1. film of matlockite-type NdOCl(001) on hexagonal InGaO3(10-12): ML-r2SCAN+rVV10 with HSE06 band edges (remark: 4f levels left out) VBO (film − the substrate) 0.82 eV
2. film of tetragonal AgInSe2(101) on rhombohedral InF3(01-12): ML-r2SCAN+rVV10 with HSE06 band edges VBO (film − the substrate) 4.84 eV
3. film of cubic ZnGa2O4(111) on 6H SiC(0001)B: ML-r2SCAN+rVV10 with HSE06 band edges VBO (film − the substrate) -3.63 eV
4. film of cubic KZnF3(110) on rhombohedral RbHoSe2(0001): ML-r2SCAN+rVV10 with HSE06 band edges (remark: 4f levels left out) VBO (film − the substrate) -5.67 eV